formula & symmetry & theory & estimated gap slope with log volume [eV] \\
\hline
CsF6RbW & P-31c, #163 & ML-r²SCAN+U & 0.0 \\
AlAsGeMg2 & P2_1/m, #11 & ML-r²SCAN & 0.1 \\